Machine-learning estimates for known or invented materials:

[ML-r²SCAN] Ba2FeAu3Ga4 (P4/mbm): absorption cross section per unit volume of a small sphere in water from 400 to 700 nm = 22.0 μm²/μm³
[ML-r2SCAN+rVV10] ordered La2Mg0.5Hg0.5Si (P4/mmm): absorption cross section per unit volume of a small sphere in water from 400 to 700 nm = 16.7 μm²/μm³
[ML-r²SCAN] CeNiBi (Pnma): absorption cross section per unit volume of a small sphere in water from 400 to 700 nm = 13.6 μm²/μm³
[ML-r²SCAN] CaScZn4 (Pmmm): absorption cross section per unit volume of a small sphere in water from 400 to 700 nm = 27.7 μm²/μm³
[ML-r²SCAN] Ca2Ag3 (Fdd2): absorption cross section per unit volume of a small sphere in water from 400 to 700 nm = 40.1 μm²/μm³
[ML-r2SCAN+rVV10] ZnNiTe (R3m): absorption cross section per unit volume of a small sphere in water from 400 to 700 nm = 17.4 μm²/μm³
[ML-r²SCAN] Au7Pt3 (P6_3mc): absorption cross section per unit volume of a small sphere in water from 400 to 700 nm = 19.7 μm²/μm³
[ML-r²SCAN] Zr5AuSb3 (P6_3/mcm): absorption cross section per unit volume of a small sphere in water from 400 to 700 nm = 15.7 μm²/μm³
[ML-r²SCAN] Ba3PtAl3Ge2 (P-62m): absorption cross section per unit volume of a small sphere in water from 400 to 700 nm = 15.1 μm²/μm³
[ML-r²SCAN] ordered VAu2Ga1.5Al0.5 (P-4m2): absorption cross section per unit volume of a small sphere in water from 400 to 700 nm = 12.1 μm²/μm³
[ML-r²SCAN] CaCu2Zn4 (I4/mmm): absorption cross section per unit volume of a small sphere in water from 400 to 700 nm = 16.7 μm²/μm³
[ML-r²SCAN] URu2Sn2 (I4/mmm): absorption cross section per unit volume of a small sphere in water from 400 to 700 nm = 14.7 μm²/μm³
[ML-r²SCAN] YCuAgP2 (P4/nmm): absorption cross section per unit volume of a small sphere in water from 400 to 700 nm = 12.8 μm²/μm³
[ML-r²SCAN] Fe5Se8 (F-43m): absorption cross section per unit volume of a small sphere in water from 400 to 700 nm = 18.1 μm²/μm³
[ML-r²SCAN] MgCo2Ga4 (I4/mmm): absorption cross section per unit volume of a small sphere in water from 400 to 700 nm = 12.8 μm²/μm³
[ML-r²SCAN] Pu3Mg3As3Ir6Pb (P4mm): absorption cross section per unit volume of a small sphere in water from 400 to 700 nm = 13.4 μm²/μm³